ML-r2SCAN meta-GGA gives rhombohedral Zn₂SnSr (R3m) a predicted E_gap of 0.0 eV.
ML-r2SCAN meta-GGA gives Ta3NbMn2 (P4/mmm) a predicted E_gap of 0.0 eV.